# Values estimated by a neural network for known or invented materials (not calculations)

With ML-r2SCAN+rVV10, we obtain for orthorhombic Ge2(BF4)F3 (Pnma) a cohesive energy of 4.64 eV/atom. With ML-r2SCAN+rVV10, we obtain for trigonal CsY3Zr5N9 (P3m1) a cohesive energy of 6.71 eV/atom. Calculations on MgNi2IrC (P4/mmm) with ML-DFT (r2SCAN) yield a cohesive energy of 5.28 eV/atom. With ML-r2SCAN+rVV10, we obtain for CeTa2O7 (Cm) a cohesive energy of 7.39 eV/atom. Calculations on RbK2Cu2Cl6 (P2/m) with ML-r2SCAN+rVV10 yield a cohesive energy of 3.28 eV/atom. With ML-DFT (r2SCAN), we obtain for monoclinic La2Mg3Si4 (P21/c) a cohesive energy of 4.06 eV/atom. With ML-DFT (r2SCAN), we obtain for monoclinic Sr3Rh3Sn (C2/m) a cohesive energy of 3.98 eV/atom. With ML-r2SCAN+rVV10, we obtain for olivine-type Ca2SiS4 a cohesive energy of 4.80 eV/atom. Calculations on tetragonal La4Ti5Co2 (P4/nmm) with ML-DFT (r2SCAN) yield a cohesive energy of 4.46 eV/atom. With ML-DFT (r2SCAN), we obtain for triclinic YAuNb2O8 (P-1) a cohesive energy of 6.20 eV/atom. With ML-DFT (r2SCAN), we obtain for monoclinic InSiAgGeO6 (Cm) a cohesive energy of 4.98 eV/atom. With ML-r2SCAN+rVV10, we obtain for V8CrPt2O17 (Pnma) a cohesive energy of 6.01 eV/atom.